Pb3Ta on amorphous ZrO2 | ML-r²SCAN (remark: a learned potential made the glass) | work of separation with slabs frozen at the interface geometry 0.4 J/m2
crystalline Mo3AlC4 on amorphous ZrO2 with 2 O/nm² between them | ML-r²SCAN (remark: a learned potential made the glass) | work of separation with slabs frozen at the interface geometry 3.3 J/m2
Bi3Tc on amorphous ZrO2 | ML-r²SCAN (remark: a learned potential made the glass) | work of separation with slabs frozen at the interface geometry 0.2 J/m2
Ir3V on amorphous ZrO2 with 2 O/nm² between them | ML-r²SCAN (remark: a learned potential made the glass) | work of separation with slabs frozen at the interface geometry 2.9 J/m2
Si₃Hf–SiO₂ interface | ML-r²SCAN (remark: a learned potential made the glass) | work of separation with slabs frozen at the interface geometry 0.7 J/m2
largely disordered Al3Hf on amorphous HfSiO4 with 4.5 O/nm² between them | ML-r²SCAN (remark: a learned potential made the glass) | work of separation with slabs frozen at the interface geometry 2.0 J/m2
crystalline Zr₃HfC₄–SiO₂ interface | ML-r²SCAN (remark: a learned potential made the glass) | work of separation with slabs frozen at the interface geometry 1.1 J/m2
crystalline TlW–HfO₂ interface | ML-r²SCAN (remark: a learned potential made the glass) | work of separation with slabs frozen at the interface geometry 1.0 J/m2
HfNb on amorphous SiO2 | ML-r²SCAN (remark: a learned potential made the glass) | work of separation with slabs frozen at the interface geometry 3.0 J/m2
crystalline TaZrN₂–HfO₂ interface, with 7 interfacial O atoms per nm² | ML-r²SCAN (remark: a learned potential made the glass) | work of separation with slabs frozen at the interface geometry 4.5 J/m2
Hf3Tl on amorphous HfO2 | ML-r²SCAN (remark: a learned potential made the glass) | work of separation with slabs frozen at the interface geometry 2.8 J/m2
crystalline PtTa–HfO₂ interface | ML-r²SCAN (remark: a learned potential made the glass) | work of separation with slabs frozen at the interface geometry 3.6 J/m2
crystalline Pb₃Ta–HfO₂ interface, with 4.5 interfacial O atoms per nm² | ML-r²SCAN (remark: a learned potential made the glass) | work of separation with slabs frozen at the interface geometry 2.2 J/m2
crystalline HfNbN₂–HfSiO₄ interface | ML-r²SCAN (remark: a learned potential made the glass) | work of separation with slabs frozen at the interface geometry 0.7 J/m2
Sn₃Cd–ZrO₂ interface | ML-r²SCAN (remark: a learned potential made the glass) | work of separation with slabs frozen at the interface geometry 0.5 J/m2
crystalline Ti₃Ta–HfSiO₄ interface | ML-r²SCAN (remark: a learned potential made the glass) | work of separation with slabs frozen at the interface geometry 3.4 J/m2
AlPb–HfSiO₄ interface, with 7 interfacial O atoms per nm² | ML-r²SCAN (remark: a learned potential made the glass) | work of separation with slabs frozen at the interface geometry 2.1 J/m2
Lu₃Zr–Al₂O₃ interface | ML-r²SCAN (remark: a learned potential made the glass) | work of separation with slabs frozen at the interface geometry 4.2 J/m2
NiTa on amorphous HfO2 | ML-r²SCAN (remark: a learned potential made the glass) | work of separation with slabs frozen at the interface geometry 3.0 J/m2
Mo₃Tl–HfO₂ interface, with 4.5 interfacial O atoms per nm² | ML-r²SCAN (remark: a learned potential made the glass) | work of separation with slabs frozen at the interface geometry 2.3 J/m2
PtBe on amorphous ZrO2 | ML-r²SCAN (remark: a learned potential made the glass) | work of separation with slabs frozen at the interface geometry 2.7 J/m2
Al₃Hf–Al₂O₃ interface, with 2 interfacial O atoms per nm² | ML-r²SCAN (remark: a learned potential made the glass) | work of separation with slabs frozen at the interface geometry 2.0 J/m2
Tc₃Ni–Al₂O₃ interface, with 4.5 interfacial O atoms per nm² | ML-r²SCAN (remark: a learned potential made the glass) | work of separation with slabs frozen at the interface geometry 2.0 J/m2
Al₃Ti–HfO₂ interface | ML-r²SCAN (remark: a learned potential made the glass) | work of separation with slabs frozen at the interface geometry 2.0 J/m2
largely disordered La3Ru on amorphous SiO2 | ML-r²SCAN (remark: a learned potential made the glass) | work of separation with slabs frozen at the interface geometry 3.1 J/m2
Ta₃Cr–ZrO₂ interface, with 2 interfacial O atoms per nm² | ML-r²SCAN (remark: a learned potential made the glass) | work of separation with slabs frozen at the interface geometry 3.6 J/m2
largely disordered TlRe on amorphous ZrO2 with 7 O/nm² between them | ML-r²SCAN (remark: a learned potential made the glass) | work of separation with slabs frozen at the interface geometry 2.0 J/m2
Ca₃Tc–Al₂O₃ interface | ML-r²SCAN (remark: a learned potential made the glass) | work of separation with slabs frozen at the interface geometry 2.6 J/m2
AuTc–HfSiO₄ interface, with 2 interfacial O atoms per nm² | ML-r²SCAN (remark: a learned potential made the glass) | work of separation with slabs frozen at the interface geometry 1.0 J/m2
RuNi on amorphous SiO2 | ML-r²SCAN (remark: a learned potential made the glass) | work of separation with slabs frozen at the interface geometry 0.8 J/m2
Be₃Hf–SiO₂ interface | ML-r²SCAN (remark: a learned potential made the glass) | work of separation with slabs frozen at the interface geometry 2.6 J/m2
Ba3Nb on amorphous SiO2 | ML-r²SCAN (remark: a learned potential made the glass) | work of separation with slabs frozen at the interface geometry 2.9 J/m2